Estimates from a network trained on simulations for real and hypothetical materials.

Calculations on P6/mmm YSi2(10-11) on Fm-3m Cu(111) with ML-r²SCAN+rVV10 (remark: this method failed a lab check) yield a work of separation of 2.5 J/m².
Calculations on the (001) facet of ThVSb2Se2 [I4/mmm] with ML-r²SCAN+rVV10 yield a surface energy of 0.6 J/m2.
With ML-DFT (r2SCAN), we obtain for Hf4SnC2S [P-6m2] a plasma frequency of 4.2 eV.
Calculations on the (11-1) facet of Sb2ScTeO6 [P21/c] (from the bulk band edges) with ML-r²SCAN+U yield an ionization energy of 5.3 eV.
Calculations on the (11-1) surface of Al2B5 [C2/m] with ML-DFT-PBEsol yield a surface energy of 1.8 J/m2.
Calculations on Au on Sb's site in BiSb7Te12 [C2/m] with ML-hybrid DFT (HSE06) (remark: further charges may be stable) yield a transition level above valence band (0/-1) of 0.0 eV.
Calculations on the In0.875Al0.125As0.5P0.5–Zn0.3125Cd0.1875Mg0.5Se0.75Te0.25 heterointerface, strained to Zn0.25Cd0.75Se (001) with ML-HSE06+SOC (remark: this method failed a lab check) yield an electron barrier from the first layer into the second of 0.6 eV.
With ML-DFT (r2SCAN), we obtain for NaBa3SbO6 [R-3c] a mean electron mass of 0.5 m_e.
With ML-r²SCAN with HSE06 band edges, we obtain for Sn on Zn's site in Zn2OS [I-42d] (remark: further charges may be stable) a transition level above valence band (+1/0) of 2.1 eV.
With ML-DFT (r2SCAN), we obtain for the (310) facet of Mg4HfN4 [I-4] an ionization energy of 3.5 eV.
Calculations on the (011) facet of Ba3Ni4Pd4 [Immm] with ML-DFT (r2SCAN) yield a work function of 2.2 eV.
With ML-DFT (r2SCAN), we obtain for YSn3 deposited on InP(001) an interface energy of -0.1 J/m².
With ML-DFT (r2SCAN), we obtain for Ca5La5Sn8 [Pnma] a shear modulus of 29 GPa.
With ML-DFT (r2SCAN), we obtain for the (010) facet of Na3Y10Co3Ge4As7 [Pmm2] a surface energy of 0.3 J/m2.
Calculations on the InGaP (In fraction 0.3125)–MgS0.25Se0.6875Te0.0625 heterointerface, strained to GaAs (001) with ML-HSE06+SOC (remark: this method failed a lab check) yield a hole barrier from the first layer into the second of 1.0 eV.
Calculations on La4RhAs [C2/c] with ML-DFT (r2SCAN) yield an energy of formation of -0.8 eV/atom.
Calculations on ScNiGa2 deposited on CdS(10-10) with ML-r²SCAN with HSE06 band edges (remark: this method failed a lab check) yield an electron barrier of 0.0 eV.
With ML-r²SCAN+rVV10, we obtain for Ir(001) on YVO4(110) (zircon structure) (remark: this method failed a lab check) a work of separation of 1.3 J/m².
Calculations on CoSn2 deposited on 4H-SiC(0001) with ML-r²SCAN with HSE06 band edges (remark: this method failed a lab check) yield an electron barrier of 1.3 eV.
With ML-r²SCAN+rVV10, we obtain for Zn4GaSbSe8 [P-4] (temperature: 300) a mean lattice thermal conductivity with one isotope of each element at 300 K by the Boltzmann equation in r2SCAN of 5 W/(m K).
Calculations on the neutral v_La defect in LaPd2Si2 [I4/mmm] (La-rich regime) with ML-DFT (r2SCAN) yield a defect formation energy of 4.8 eV.
Calculations on the (105) facet of Y6Ag5Sb [Immm] with ML-DFT (r2SCAN) yield a surface energy of 1.0 J/m2.
Calculations on melt-quenched amorphous SiO2-TiO2-Al2O3-B2O3 (20 mol% TiO2, 6.1 mol% Al2O3 and 5 mol% B2O3, balance SiO2) with ML-r²SCAN+rVV10 (remark: a learned potential made the glass) yield a Young's modulus of 63 GPa.
Calculations on melt-quenched amorphous W49As42Se6Sb3 with ML-DFT (r2SCAN) (remark: a learned potential made the glass) yield a static dielectric constant of 18.